Within ML-r²SCAN+rVV10, BaCeP2 (Fd-3m) is found to have a predicted band gap of 0.69 eV.

Within ML-r2SCAN, Al$_2$O$_3$-Bi$_2$O$_3$-SrO glass (molar ratio 52.5:16.9:30.5) (remark: a learned potential made the glass) is found to have a static dielectric constant of 11.7.

Within ML-r²SCAN+U+rVV10, Na$_3$CoO(CO$_3$)$_2$ (#2) (calculated at 300 K) is found to have an isotopically pure lattice thermal conductivity of 1.65 W/(m K).

Within ML-r²SCAN+rVV10, MgGaSbTe (#29) is found to have a predicted band gap of 1.40 eV.

Within ML-r²SCAN+rVV10 with HSE06 band edges, interstitial H in SnTe (Pnma) (in the growth that favours it most) (remark: further charges may be stable) is found to have a formation energy with Fermi level in mid gap of 1.58 eV.

Ca$_2$Mg$_7$Al$_3$P$_9$ (#173) was studied in ML-optB86b-vdW, where its predicted band gap equals 1.40 eV.

MoS$_2$ monolayer on a Ga (010) electrode was studied in ML-r²SCAN+rVV10, where its unrelaxed work of separation equals 0.53 J/m².

O$_2$BaSnP$_2$ (#156) was studied in ML-HSE06, where its predicted band gap equals 1.56 eV.

Within ML-r2SCAN, LiNiAl$_4$As$_2$ (#166) is found to have a formation energy of -0.53 eV per atom.

Hf$_2$PdAl$_2$ (#12) was studied in ML-r2SCAN, where its predicted band gap equals 0.00 eV.

Within ML-r²SCAN+rVV10 with HSE06 band edges, antimonene monolayer on an Au (100) electrode (remark: this method failed a lab check) is found to have an electron barrier of 0.79 eV.

Cs$_2$Mg(CO$_3$)$_2$ (#166) was studied in ML-r2SCAN (remark: without LO-TO splitting), where its highest zone-center phonon equals 1441 cm⁻¹.